A fitted model's guesses for possibly hypothetical materials (not calculations):

AuCuTi (space group #107) by ML-r²SCAN -> absorption of a small sphere in water (400 to 700 nm) 13 μm²/μm³
Ba2CuSn (space group P4/mmm) by ML-r²SCAN -> absorption of a small sphere in water (400 to 700 nm) 23 μm²/μm³
Ag$_2$AuBa (space group #166) by ML-r²SCAN -> absorption of a small sphere in water (400 to 700 nm) 33 μm²/μm³
CuPt$_9$Y$_2$ (space group #123) by ML-r²SCAN -> absorption of a small sphere in water (400 to 700 nm) 12 μm²/μm³
Ba$_3$Ca$_2$Sn (space group #123) by ML-r²SCAN -> absorption of a small sphere in water (400 to 700 nm) 34 μm²/μm³
LaMg$_2$Sn$_9$ (space group #123) by ML-r²SCAN -> absorption of a small sphere in water (400 to 700 nm) 8.0 μm²/μm³
La7Ag5SnB2Rh3 (space group R3) by ML-r²SCAN -> absorption of a small sphere in water (400 to 700 nm) 19 μm²/μm³
CoMnNi$_8$Rh$_4$ (space group #74) by ML-r²SCAN -> absorption of a small sphere in water (400 to 700 nm) 11 μm²/μm³
Ca$_3$Fe$_2$Ir$_2$ (space group #71) by ML-r²SCAN -> absorption of a small sphere in water (400 to 700 nm) 15 μm²/μm³
Cu$_2$VZn (space group #47) by ML-r²SCAN -> absorption of a small sphere in water (400 to 700 nm) 15 μm²/μm³
CoFe$_{10}$Pd$_{14}$Pt$_3$ (space group #123) by ML-r²SCAN -> absorption of a small sphere in water (400 to 700 nm) 13 μm²/μm³
Nb$_{12}$Sn$_3$V (space group #47) by ML-r²SCAN -> absorption of a small sphere in water (400 to 700 nm) 12 μm²/μm³
Sr2Zn2GeSi (space group P4mm) by ML-r²SCAN -> absorption of a small sphere in water (400 to 700 nm) 9 μm²/μm³
LiO$_2$Zr$_2$ (space group #166) by ML-r²SCAN -> absorption of a small sphere in water (400 to 700 nm) 20 μm²/μm³
IrLa$_2$Mn (space group #123) by ML-r²SCAN -> absorption of a small sphere in water (400 to 700 nm) 16 μm²/μm³
CaGe$_3$V (space group #194) by ML-r²SCAN -> absorption of a small sphere in water (400 to 700 nm) 10 μm²/μm³